Crystal & Space group & Method & Remark & Result \\
\hline
MgS/Zn0.8125Cd0.1875Se on Si0.71875Ge0.28125(001) & - & ML-HSE06+SOC & this method failed a lab check & conduction band offset ΔEc (positive if lower in MgS) -0.69 eV \\
NiAl(110)/PbWO4(001) interface & - & ML-r2SCAN+rVV10 & this method failed a lab check & interfacial work of separation 0.64 J/m^2 \\
CuSb & P-6m2 & ML-DFT (r2SCAN) & - & formation enthalpy 0.13 eV/atom \\
orthorhombic Cd5 Li2 O5 (001) surface & Amm2 & ML-DFT (r2SCAN) & - & E_surf 0.71 J/m^2 \\